Approximate values from a learned model for possibly hypothetical materials (not first-principles results)

1. melt-quenched amorphous S$_{0.68}$As$_{0.32}$: ML-r2SCAN+rVV10 (remark: a learned potential made the glass) average atomic coordination 2
2. Na$_{10}$SrSi$_{12}$ in P3$_2$21: ML-r2SCAN meta-GGA Debye temperature (Θ$_D$) 335 K
3. SrCaAgIn in F$\bar{4}$3m: ML-r2SCAN meta-GGA elastic constant C$_{44}$ 22 GPa
4. In4Te7Se3 in P321: ML-r2SCAN + spin-orbit coupling r2SCAN+SOC band gap 1.1 eV
5. Ta$_8$Ti$_3$Mn$_3$Cr$_6$W$_6$ in P3m1: ML-r2SCAN meta-GGA imaginary relative permittivity (2nk) at 633 nm 32
6. PuZnPO in R-3m, at 300 K: ML-r2SCAN+U κ$_{lat}$ (grain size 100 nm) 4.0 W/(m·K)
7. Mn$_3$AsTe$_3$ in P6$_3$/m: ML-r2SCAN+rVV10 min. plasma freq. 1.5 eV
8. Ni$_2$ZnGe$_2$ in Cmcm: ML-r2SCAN meta-GGA density ρ 7.9 g/cm^3
9. K3Ba2US6 in C2/m, (40-1) surface, from the bulk band edges: ML-HSE06 hybrid DFT electron affinity χ 1.9 eV
10. Y7C6 in P-1: ML-r2SCAN meta-GGA magnetic moment 0.01 μB/atom
11. La5PtZn2 in Pbam: ML-r2SCAN meta-GGA real permittivity ε′ at 633 nm -10
12. Ca$_9$Mg$_{33}$Bi$_2$Au in R$\bar{3}$m: ML-r2SCAN meta-GGA plasmonic quality factor −ε$_1$/ε$_2$ at 633 nm 1.2
13. Ba$_2$Zn$_2$Sn in Cmmm: ML-r2SCAN meta-GGA plasmonic quality factor −ε$_1$/ε$_2$ at 633 nm 0.3
14. C$_3$H$_{15}$Cl$_3$MnNO$_3$P in P2$_1$: ML-r2SCAN+rVV10 v$_m$ 2.6 km/s
15. V2Zn3Ir2 in P2/m: ML-r2SCAN meta-GGA √⟨v_F²⟩ 3.5 ×10⁵ m/s
16. La$_2$Fe$_3$Cr in R$\bar{3}$m: ML-r2SCAN meta-GGA mean atomic volume 19 Å3/atom
17. KGaF$_4$ in C2/c: ML-HSE06 hybrid DFT estimated minimum direct band gap 8.0 eV
18. AgCrSnS4 in Imma, at 300 K: ML-r2SCAN meta-GGA median MFP of heat-carrying phonons 70 nm
19. LaCdCuP$_2$ in P3m1: ML-r2SCAN meta-GGA band gap E$_g$ neglecting spin-orbit coupling (r2SCAN) 0.5 eV
20. La$_8$RhPt$_2$ in C2/m: ML-r2SCAN+rVV10 ρ·λ 28 ×10⁻¹⁶ Ω m²
21. Zr$_2$Al$_2$Fe in I4/mmm: ML-r2SCAN meta-GGA elastic constant C$_{66}$ 88 GPa
22. V$_5$Te$_4$ in C2/m, (100) face: ML-r2SCAN meta-GGA scalar surface stress ½ Tr f (positive if tensile) 0.2 N/m
23. Ra$_2$YbSbO$_6$ in Fm$\bar{3}$m: ML-r2SCAN meta-GGA m*$_{DOS}$,h 6 m₀
24. LaPt2Hf9 in I41/amd: ML-r2SCAN meta-GGA interband part of Im ε(ω) at a photon energy of 2 eV 23
25. SrTmCuS$_3$ in Cmcm: ML-r2SCAN shifted to the HSE06 gap (remark: 4f levels left out) estimated onset energy in excess of the band gap E$_g$ 0.71 eV
26. Ca$_2$GaSbO$_6$ in R3: ML-r2SCAN meta-GGA ∂E$_g$/∂p 66 meV/GPa
27. Ga$_2$NiSi$_2$ in I4mm: ML-r2SCAN meta-GGA real permittivity ε′ at 633 nm 0
28. Ra4Ru3O10 in Cmce: ML-r2SCAN meta-GGA lateral contraction ratio ν 0.31
29. Ta$_2$FeCoSi$_2$Zn$_2$ in P1: ML-r2SCAN meta-GGA bandgap calculated with spin–orbit coupling (SOC) 0.0 eV
30. MgV3Zn3Sn3S13 in P1: ML-r2SCAN and HSE06 highest shear-mode piezoelectric charge coefficient 9 pC/N
31. Ti6NbRh5 in Immm: ML-r2SCAN meta-GGA reflectivity for light of wavelength 450 nm 52 %
32. NaLiZrO3 in C2/c: ML-r2SCAN meta-GGA m*$_{DOS}$,h 5 m₀